compound  space group  method  remark  highest Γ-point phonon frequency [1/cm]
Zn2FeAl3O8  R-3m  ML-r2SCAN+U  without LO-TO splitting  744
LuMnF5  C2/c  ML-r2SCAN+U  without LO-TO splitting  545
Fe<sub>2</sub>ZnO<sub>4</sub>  Imma  ML-r2SCAN+U  without LO-TO splitting  683
NdCoTe3  Pnma  ML-r2SCAN+U  without LO-TO splitting  215
FeAs<sub>2</sub>F<sub>8</sub>  P-1  ML-r2SCAN+U+rVV10  without LO-TO splitting  646
Na<sub>23</sub>Ti<sub>6</sub>  Fm-3m  ML-DFT (r2SCAN)  without LO-TO splitting  271
TiHf<sub>2</sub>Ba<sub>6</sub>Ge<sub>6</sub>O<sub>24</sub>  P-1  ML-r2SCAN+U+rVV10  without LO-TO splitting  877
In<sub>3</sub>Zn<sub>7</sub>ZrMg<sub>21</sub>  Imm2  ML-DFT (r2SCAN)  without LO-TO splitting  297
InSbSi2Se6  P-1  ML-r2SCAN+rVV10  without LO-TO splitting  501
AuCs<sub>4</sub>Cl<sub>3</sub>  P4/mmm  ML-r2SCAN+rVV10  without LO-TO splitting  157
C14H6S4  C2/c  ML-r2SCAN+rVV10  without LO-TO splitting  2960
Bi2ZnAl2O7  Pba2  ML-DFT (r2SCAN)  without LO-TO splitting  842